formula  symmetry  case  functional  predicted gap at face [eV]
Cl₂Co₂O  I4₁/amd  (1 0 1) surface plane  ML-DFT-r2SCAN  1.87